Estimates for ideal, clean interfaces

MoGe2 (001) (Pnma) on top of CaH2 (001) (Pnma)
functional: estimated r2SCAN+rVV10
remark: this method failed a lab check: work of separation
separation work: 1.7 J/m²

HfW2 (100) (Fd-3m) on top of NiS (11-20) (R3m)
functional: estimated r2SCAN+rVV10
separation work: 4.16 J/m²

In(101) on LiTaO3(10−10) (lithium niobate structure)
functional: estimated r2SCAN+rVV10
remark: this method failed a lab check: a work of adhesion's change between two substrates
ideal work of separation (W_sep): 0.44 J/m²

TiAl(101) on SiO2(001) (α-cristobalite structure)
functional: estimated r2SCAN+rVV10
remark: this method failed a lab check: a work of adhesion's change between two substrates
ideal work of separation (W_sep): 2.42 J/m²

CoGa (110) (Pm-3m) on top of InP (110) (F-43m)
functional: estimated r2SCAN+rVV10
remark: this method failed a lab check: work of separation
separation work: 1.78 J/m²

Au2O3 (110) (Fdd2) on top of Sb2Te3 (0001) (R-3m)
functional: estimated r2SCAN+rVV10
separation work: 1.7 J/m²

InTaO4 (010) with a TiN (001) overlayer
functional: estimated r2SCAN+rVV10
remark: this method failed a lab check: a work of adhesion's change between two substrates
ideal work of separation (W_sep): 1.39 J/m²

C2/m Nb2Se(001) on P6/mmm LaCu2(10-11)
functional: estimated r2SCAN+rVV10
separation work: 1.57 J/m²

YMg (110) (Pm-3m) on top of Ta4AlC3 (0001) (P6_3/mmc)
functional: estimated r2SCAN+rVV10
separation work: 3.1 J/m²

Na2O (111) with an Ag (001) overlayer
functional: estimated r2SCAN+rVV10
remark: this method failed a lab check: a work of adhesion's change between two substrates
ideal work of separation (W_sep): 0.54 J/m²

Ti3AlC (110) (Pm-3m) on top of PbI2 (0001) (P6_3mc)
functional: estimated r2SCAN+rVV10
remark: this method failed a lab check: work of separation
separation work: 1.43 J/m²

O-terminated PtCoO2 (0001) with a Ba (110) overlayer
functional: estimated r2SCAN+rVV10
remark: this method has passed no lab check, and failed one on pairs that react
ideal work of separation (W_sep): 4.25 J/m²